Estimates, from a fitted model

Columns: ML-estimated melting point [K]; ML-estimated Young modulus [GPa]
Rh₈Sm₂₆In₉ 1155, 67
Sr2HgO3 1636, 91
Cu₂P 1174, 118
PdNi₄ 1624, 197
tetrachlorostannane (SnCl₄) (Pa-3) 288, 11.5
Cs2ScCuS3 1203, 41.6
CaRbI₃ 845, 17.6
KNiI3 842, 19.1
Cs9GaFe6Br30 736, 16.8
Hf₃Sm₂Br₁₈ 881, 20.9
SC 217, 6.7
NdCs₃F₆ 1178, 28.6
Au₂MnMg₆ 997, 77
InNaAs₂S₆ 782, 34.3
GaAg(InPt3)2 1413, 164
BeAg₂F₄ 758, 28.3
In₂TlBr₇ 554, 17.0
Pb0.996S0.2928Se0.6832I0.028 1278, 66
Bi6Pb4S13 1088, 59
HgMgSi₂O₆ 1401, 160
ErEu₂ 1157, 25.9
I₂O₇ 465, 58
Tm2PPtAu3 1611, 110
Hg₂Cu 572, 48.6
ZrI₂.₈₅₂Cl₀.₂₄₈ 838, 23.5
Na11Fe2B5O15 1182, 68
CeRb₈O₆ 1096, 41.8
WNb₂Ho₆O₁₇ 2138, 187
LaK₃Cl₆ 939, 20.8
TbRb₃I₆ 933, 13.2
Ba₀.₀₃HgC₃.₉₇F₆ (P-1) 389, 11.0
GaLu₅Se₉ 1654, 73